ML-r²SCAN gives Ca5ZrPt6 (Immm) a reflectance R(λ_dip) of 43.8 %.